# Neural-network predictions for real and hypothetical materials

We ran ML-r2SCAN meta-GGA on amorphous Ge42Ta34Y24 oxynitride with 15% N (remark: a learned potential made the glass) and found that its static relative permittivity εr is 15.0.
When amorphous Ta44In23Ge22C11 oxide is calculated with ML-r2SCAN meta-GGA (remark: a learned potential made the glass), the static relative permittivity εr is 13.2.
We ran ML-r2SCAN meta-GGA on amorphous Ge23.3Al12O64.7 (remark: a learned potential made the glass) and found that its static relative permittivity εr is 7.10.
When amorphous SnZnTe (atomic ratio Sn:Zn:Te = 22:5:73) is calculated with ML-r2SCAN meta-GGA (remark: a learned potential made the glass), the static relative permittivity εr is 39.1.